At the ML-r²SCAN level, Ag₂PbGeS₄ (Ama2) shows a formation energy of -0.40 eV/atom. At the ML-r²SCAN level, MoPd₂Au₂ (P3̄m1) shows a formation energy of -0.01 eV/atom. According to ML-r²SCAN, the (211) SbCu₂Be₉ surface (P4̄m2) has a γ_surf of 1.52 J/m^2. According to ML-r²SCAN with HSE06 band edges, a chlorine atom occupying an oxygen lattice site in AgAsO₂ (Cc) (remark: further charges may be stable) has a (0/-1) thermodynamic transition level above the valence band edge of 1.94 eV. According to ML-r²SCAN, Ge₁₇C₁₈ (R3) (remark: without LO-TO splitting) has a highest phonon wavenumber at q = 0 (without LO–TO splitting) of 947 cm⁻¹. According to an ML model of a learned potential, amorphous Ge-Ga-Si (40 at.% Ga and 15 at.% Si, balance Ge) has a density (d) of 4.68 g/cm^3. According to ML-r²SCAN, a neutral vacant nitrogen site in Be₅TiN₄ (Pnnm) (N-rich growth conditions) has a formation energy of 4.92 eV. According to ML-r²SCAN, a-Al₂O₃ covered by crystalline TiVN₂ (remark: a learned potential made the glass; this method failed a lab check) has an effective workfunction Φ_eff of 3.62 eV.